Approximate values: calculated results with some random noise added.

With the approximate HSE06 functional, the transition level ε(0/+1) measured from the VBM for the Cd-S pair (Cd_Ga–S_N) in hexagonal GaN works out to about 0.00 eV.
The entry for the N-Ta pair (N_S–Ta_Mo) in 2H-MoS2 (#194) records the approximate HSE06 transition level ε(-2/-1) measured from the VBM as 0.51 eV.
The table lists the approximate r2SCAN transition level ε(+1/+2) measured from the VBM for Hf on In's site next to a vacancy of O in bixbyite In2O3 (Ia-3) as about 1.23 eV.
The entry for the N-H pair (N_B–H_i) in h-BN (#194) records the approximate PBE0 transition level ε(0/+1) measured from the VBM as 2.9 eV.
If approximate r2SCAN is used for the Ga-F pair (Ga_Ge–F_i) in Ge-I, the resulting transition level ε(-2/0) measured from the VBM is 0.03 eV.
In the approximate HSE06 description of the O-vacancy pair (O_P–V_Ga) in zincblende GaP (#216), the transition level ε(-1/0) measured from the VBM is 0.64 eV.
For the Ga-Sr pair (Ga_Zr–Sr_Zr) in monoclinic ZrO2 (remark: the host may rearrange around Ga_Zr–Sr_Zr(-1)), we find the approximate PBE0 transition level ε(-3/-1) measured from the VBM to be about 1.9 eV.
Checked the approximate HSE06 transition level ε(-1/+1) measured from the VBM for Ge on Si's site next to interstitial H in 4H-SiC (P63mc) and got 1.70 eV.
For the transition level ε(-1/0) measured from the VBM for Mg on Hf's site next to N on O's site in HfO2 (Pca21) (remark: the host may rearrange around Mg_Hf–N_O(0); Mg_Hf–N_O(-1) has rearranged away from the named sites; the host may rearrange around Mg_Hf–N_O(-1)), the approximate PBE0 value is 2.5 eV.
In the case of a Si vacancy (V_Si) in sinoite (Si2N2O) (remark: v_Si(-3) may not be converged; v_Si(-4) may not be converged; v_Si can rearrange into a lower defect), the transition level ε(-4/-3) measured from the VBM from approximate HSE06 is about 4.39 eV.
The value we adopt for the approximate r2SCAN transition level ε(0/+1) measured from the VBM of Al at the Si position (Al_Si) in alpha-quartz SiO2 (#154) is about -0.38 eV.
The approximate r2SCAN functional places the transition level ε(0/+1) measured from the VBM for interstitial H next to interstitial N in wurtzite GaN (P63mc) at about 1.2 eV.
In the case of C on Si's site next to interstitial Cu in diamond cubic Si (Fd-3m) (remark: the host may rearrange around C_Si–Cu_i(-1)), the transition level ε(-1/+1) measured from the VBM from approximate r2SCAN is 0.53 eV.
Based on approximate r2SCAN, the transition level ε(-3/-2) measured from the VBM for the W-O pair (W_Hf–O_i) in baddeleyite-type HfO2 (remark: W_Hf–O_i(-2) is lower with its parts further apart; the host may rearrange around W_Hf–O_i(-3)) is estimated at 4.1 eV.
For the transition level ε(-1/0) measured from the VBM for the N-vacancy pair (N_O–V_O) in α-quartz GeO2 (#152) (remark: N_O–v_O(0) has rearranged away from the named sites; N_O–v_O(-1) has rearranged away from the named sites), the approximate r2SCAN value is 3.42 eV.
